Properties predicted by machine learning (not simulated directly):

With ML-DFT-r2SCAN, we obtain for the (001) surface of SrSeO4 (I41/a) an ionization potential of 7.63 eV.
With ML-DFT-HSE06, we obtain for Zr₂Ba₃S₇ (#139) an electronic contribution to the dielectric constant of 6.63.
With ML-r2SCAN+rVV10, we obtain for Bi₂Sn₃In₄ (#12) a rigidity modulus of 10.5 GPa.
With ML-DFT-r2SCAN, we obtain for Zn₂Mg₂Ca₃F₁₄ (#163) an enthalpy of formation of -3.62 eV atom⁻¹.
With ML-r2SCAN+rVV10, we obtain for the (110) face of In₃NTe₃ (#31) an ionization potential of 5.46 eV.
Calculations on TcRb₂F₆ (#164) with ML-DFT-r2SCAN (remark: without LO-TO splitting) yield an ω_max(Γ) of 600 cm^-1.
Calculations on Ru₂ZnSr₃O₉ (#164) with ML-DFT-r2SCAN yield a rigidity modulus of 76 GPa.
Calculations on Ag(111) on top of HoS(100) with ML-r2SCAN+rVV10 (remark: this method failed a lab check) yield an interfacial work of separation of 1.44 J/m^2.
Calculations on SnCu₂Tl₂Te₄ (#72) with ML-r2SCAN+rVV10 yield an enthalpy of formation of -0.19 eV atom⁻¹.
With ML-DFT-r2SCAN, we obtain for the (132) face of In₂Au₄La (#65) a vacuum work function of 4.10 eV.
With an ML model of an optimally tuned hybrid with spin-orbit coupling, we obtain for Ti2OsIr2Ge2 (F-43m) an estimated bandgap of 0.72 eV.
With ML-DFT-HSE06, we obtain for N substituting for Te in ordered GeTe₀.₅Se₀.₅ (#160) (remark: further charges may be stable) a (−/0) thermodynamic transition level above the valence band edge of 0.01 eV.